Estimated by a model fitted to DFT

ML-predicted r²SCAN+rVV10 gives Pm-3m CoGa(110) on P-42m AgIn5Se8(001) (remark: this method failed a lab check: work of separation) a work of separation of 0.8 J/m². ML-predicted r²SCAN+rVV10 predicts that Nb$_{5}$Se$_{4}$ (100) covered by Ni$_{3}$Si (110) has a work of separation of 2.3 J/m².